Estimated by a model fitted to DFT

Crystal & Theory & Remark & Result \\
\hline
orthorhombic PdGe(011) grown on rhombohedral KErTe2(11-20) & ML-estimated r2SCAN+rVV10 & this method failed a lab check: work of separation & ideal work of separation (W_sep) 0.88 J m⁻² \\
hexagonal ScB2(0001) grown on tetragonal HfO2(101) & ML-estimated r2SCAN+rVV10 & this method failed a lab check: work of separation & ideal work of separation (W_sep) 2.13 J m⁻² \\
Pm-3m BaMoO3(100) on R-3m CuInO2(01-12) & ML-estimated r2SCAN+rVV10 & this method failed a lab check: work of separation & ideal work of separation (W_sep) 1.29 J m⁻² \\
cubic MgPd(111) grown on orthorhombic HfSi(001) & ML-estimated r2SCAN+rVV10 & - & ideal work of separation (W_sep) 2.99 J m⁻² \\
cubic TbZn(110) grown on cubic PrMg2(110) & ML-estimated r2SCAN+rVV10 & - & ideal work of separation (W_sep) 2.29 J m⁻² \\
P-43m Cu3VSe4(110) on Fm-3m CaS(100) & ML-estimated r2SCAN+rVV10 & - & ideal work of separation (W_sep) 0.67 J m⁻² \\
tetragonal CdAs2(100) grown on rhombohedral SmSI(0001) & ML-estimated r2SCAN+rVV10 & - & ideal work of separation (W_sep) 0.41 J m⁻² \\
R32 Ni3S2(10-11) on Pm-3m FeCo(110) & ML-estimated r2SCAN+rVV10 & - & ideal work of separation (W_sep) 2.84 J m⁻² \\
P-421m AgYTe2(001) on I-42m Cu2ZnGeS4(001) & ML-estimated r2SCAN+rVV10 & - & ideal work of separation (W_sep) 0.65 J m⁻² \\
I41md NbAs(001) on I41/a CaWO4(001) & ML-estimated r2SCAN+rVV10 & this method failed a lab check: work of separation & ideal work of separation (W_sep) 2.08 J m⁻² \\
trigonal MgAl2C2(0001) grown on cubic K2PtCl6(111) & ML-estimated r2SCAN+rVV10 & - & ideal work of separation (W_sep) 0.91 J m⁻² \\
La(111) on RhSi(001) (FeSi structure) & ML-estimated r2SCAN+rVV10 & this method has passed no lab check, and failed one on pairs that react & separation work 3.02 J m⁻² \\